Surrogate-model predictions for materials that may not exist

According to ML-GW (G0W0 from HSE06), Al3AgSbPSe2 (C2) has an estimated bandgap energy of 2.17 eV.
According to ML-hybrid DFT (HSE06), NH₄BaCl₃ (Pmc2₁) has an estimated bandgap energy of 6.43 eV.
According to ML-hybrid DFT (HSE06), Sr₈Be₂TcSi₅O₂₈B₄ (P2) has an estimated bandgap energy of 3.52 eV.
According to ML-hybrid DFT (HSE06), Cr₂LaSi₂O (I4/mmm) has an estimated bandgap energy of 0.00 eV.
At the ML-hybrid DFT (HSE06) level, Mo₂CeSbO₉ (C2/c) shows an estimated bandgap energy of 2.70 eV.
According to ML-hybrid DFT (HSE06), TiSrF₆ (Fm3̄m) has an estimated bandgap energy of 7.26 eV.
At the ML-hybrid DFT (HSE06) level, Pb2AuGe (I-4c2) shows an estimated bandgap energy of 0.00 eV.
At the ML-hybrid DFT (HSE06) level, PbCa₂F₆ (P6̄) shows an estimated bandgap energy of 6.58 eV.
At the ML-hybrid DFT (HSE06) level, Fe4V6ON12 (I-43m) shows an estimated bandgap energy of 0.20 eV.
According to ML-G0W0 with spin-orbit coupling, C₂₀H₁₈O₂ (P1̄) has an estimated bandgap energy of 4.48 eV.
At the ML-hybrid DFT (HSE06) level, NbTa₃Cu₂O₁₁ (C2/c) shows an estimated bandgap energy of 2.43 eV.
At the ML-hybrid DFT (HSE06) level, Mn₃Ac₂SrAs₂O₁₂ (Pna2₁) shows an estimated bandgap energy of 2.91 eV.
According to ML-G0W0 with spin-orbit coupling, HfGaBO₅ (P1̄) has an estimated bandgap energy of 6.82 eV.
According to ML-hybrid DFT (HSE06), In₄SbP₅ (C2) has an estimated bandgap energy of 0.97 eV.
According to ML-hybrid DFT (HSE06), Cu₂Tl₂GeSe₄ (Fmm2) has an estimated bandgap energy of 1.00 eV.
At the ML-hybrid DFT (HSE06) level, Ca₃GeSe₂SO (C2/c) shows an estimated bandgap energy of 2.16 eV.